Properties predicted by machine learning (not first-principles results):

[ML-r2SCAN meta-GGA] amorphous Ga52Al42Hf6 oxide (remark: a learned potential made the glass): total dielectric constant (electronic + ionic) = 10.7
[ML-r2SCAN meta-GGA] Cs2CuTaSe4 in C2, (110) surface, from the bulk band edges: ionization potential = 4.15 eV
[ML-r2SCAN meta-GGA] CaCu2As2 in I4/mmm, As and Cu on each other's sites, charge: 0: site-exchange energy for two neighboring atoms = 1.82 eV
[ML-r2SCAN meta-GGA] monoclinic Y3Pt4Ge2 in #12, (111) face: DFT-r2SCAN CO adsorption energy = -1.47 eV
[ML-r2SCAN meta-GGA] W in Im-3m, dilute Al solute: enthalpy of dissolution of the solute from its elemental form = 0.02 eV
[ML-r2SCAN meta-GGA] CuPd in P63/mmc, (21-30) surface: workfunction = 4.86 eV
[ML-HSE06 hybrid DFT] tetragonal BeSiP2 in #122, (100) face, from the bulk band edges: ionization potential = 6.09 eV
[ML-r2SCAN+rVV10] triclinic P7H13NiN12 in #2: predicted energy band gap = 2.04 eV